orthorhombic Sc3CuO5 (Pmn2_1, #31)
functional: ML-r²SCAN
electronic permittivity by r2SCAN: 4.97